* NaBa3CaSiS4 [I-4, No. 82]: ML-r2SCAN+rVV10 estimated energy band gap 1.56 eV